Estimated by a model fitted to DFT

According to estimated HSE06, Mg at the Zr position paired with Li at the Zr position (Mg(Zr)–Li(Zr)) in baddeleyite (zirconia) has an E_b for (Li(Zr)–Mg(Zr))⁰ from Li(Zr)⁰ + Mg(Zr)⁰ (energy cost of separating the pair) of 1.13 eV. At the ML-predicted HSE06 level, Ag on Y's site next to Cl on O's site in cubic Y2O3 (space group Ia-3) shows an E_b for (Ag(Y)–Cl(O))⁺¹ from Ag(Y)⁰ + Cl(O)⁺¹ (energy cost of separating the pair) of 1.48 eV. According to ML-predicted HSE06, Be at an interstitial site paired with Ag at the Si position (Be(i)–Ag(Si)) in β-silicon nitride has an E_b for n-type limit, E_F = E_c (energy cost of separating the pair) of 0.41 eV. According to ML-HSE06, H at an interstitial site paired with Co at an interstitial site (H(i)–Co(i)) in wurtzite gallium nitride (space group P63mc, hexagonal) has an E_b for (Co(i)–H(i))⁰ from Co(i)⁺¹ + H(i)⁻¹ (energy cost of separating the pair) of 1.14 eV.